A fitted model's guesses for materials that may not exist.

ML-r2SCAN+rVV10 predicts that K2InAs [P21/m] has a mean electron effective mass of 0.4 m_e.